Estimated by a model fitted to DFT

I41/amd ScVO4(101) on Fm-3m CaF2(111) was studied in surrogate r²SCAN+rVV10, where its work of separation equals 0.9 J/m². Within surrogate r²SCAN+rVV10, rock salt-type NaCl(001) covered by Ba(110) (remark: this method failed a lab check: a work of adhesion's change between two substrates) is found to have a work of separation of 0.3 J/m². Ba2Bi2O5(011) covered by ZrS2(0001) was studied in surrogate r²SCAN+rVV10, where its work of separation equals 0.4 J/m². P63/mcm Ta5N6(0001) on Im-3m K(110) was studied in surrogate r²SCAN+rVV10, where its work of separation equals 1 J/m².